CsKTl2O2 (space group C2/m) was studied in ML-HSE, where its predicted band gap equals 1.95 eV.